Within ML-HSE06, on the structure from r2SCAN, monoclinic Mg₂MoW₂O₈ [C2/c] is found to have a high-frequency dielectric constant ε∞ of 4.95.
a V₃Sn contact to In₂AsP(110) was studied in ML-DFT (r2SCAN), where its interfacial energy equals 0.47 J m⁻².
Within ML-r2SCAN+rVV10 with HSE06 band edges, R3c BiFeO3(11-20) on I4/mmm La2O2Te(103) is found to have a valence band offset Ev(film) − Ev(substrate) of -1.79 eV.
monoclinic La₂₄In₇AlO₄₈ [Cm] was studied in ML-DFT (r2SCAN), where its electron effective mass equals 0.64 m_0.
Within ML-DFT (r2SCAN), monoclinic ZrAl₂V₆GaCo [C2] is found to have a ρ(300 K) of 135 uOhm cm.
The (001) surface of triclinic CuCdCl₄·4H₂O [P1̄] (from the bulk band edges) was studied in ML-r2SCAN+U, where its ionization potential (IP) equals 6.99 eV.
amorphous SiO₂/HfO₂ with a mixed-oxide dipole layer (75% Sn, 25% Ta) was studied in ML-DFT (r2SCAN) (remark: a learned potential made the glass; this method failed a lab check; the HfO2 is largely crystalline), where its Vth change equals -0.092 V.
TaFe3Ni12 [P4/mmm] was studied in ML-DFT (r2SCAN), where its compression modulus equals 218 GPa.